Surrogate-model predictions

At the ML-HSE06 level, the Pd_Si–C_i pair in diamond cubic Si shows a binding energy (positive if they attract) (between neutral defects) of 1.6 eV.

According to ML-HSE06, the Al_In–Ga_P pair in zincblende InP in No. 216 has a binding energy (positive if they attract) (between neutral defects) of 0.22 eV.